Properties predicted by machine learning for possibly hypothetical materials.

[ML-r2SCAN+rVV10] SnIn2Na6F14 (space group No. 26): ΔH_f = -2.90 eV per atom